Estimated by a model fitted to DFT

surrogate r2SCAN+rVV10 gives Pnma Ir2Si(001) on I4/mmm Ba4Sb2O(101) (remark: this method failed a lab check: work of separation) a W_sep of 1.6 J m-2.
surrogate r2SCAN+rVV10 predicts that WSi2(001) (I4/mmm) on TmMg(100) (Pm-3m) has a W_sep of 3.76 J m-2.
surrogate r2SCAN+rVV10 predicts that GaF3(0001) (R-3c) on SnNb2O6(100) (C2/c) has a W_sep of 0.48 J m-2.
surrogate r2SCAN+rVV10 predicts that K(110) on TiAl-terminated Ti3AlC(111) (antiperovskite type) (remark: this method has passed no lab check, and failed one on pairs that react) has a W_sep of 0.95 J m-2.
surrogate r2SCAN+rVV10 gives LuNiSb(110) (F-43m) on Ag2SiO3(011) (P212121) a W_sep of 2.4 J m-2.
surrogate r2SCAN+rVV10 predicts that InTe(111) (Fm-3m) on Ga2O3(10-11) (R-3c) (remark: this method failed a lab check: work of separation) has a W_sep of 0.92 J m-2.
surrogate r2SCAN+rVV10 predicts that ScGe(010) (Cmcm) on Ba2PbO4(112) (I4/mmm) (remark: this method failed a lab check: work of separation) has a W_sep of 2.77 J m-2.
surrogate r2SCAN+rVV10 predicts that Pd4Se(110) (P-421c) on Ag(100) (Fm-3m) has a W_sep of 2.89 J m-2.
surrogate r2SCAN+rVV10 gives RuO2(101) (P42/mnm) on Fe3C(110) (Pnma) a W_sep of 3.71 J m-2.
surrogate r2SCAN+rVV10 predicts that Pnma ZrPtGe(001) on Pnma PdSi(101) has a W_sep of 2.96 J m-2.
surrogate r2SCAN+rVV10 predicts that TiAl3(112) (I4/mmm) on Co(100) (Fm-3m) has a W_sep of 4.04 J m-2.
surrogate r2SCAN+rVV10 gives Ba3SnO(110) (Pm-3m) on Cu3VS4(110) (P-43m) (remark: this method failed a lab check: work of separation) a W_sep of 1.93 J m-2.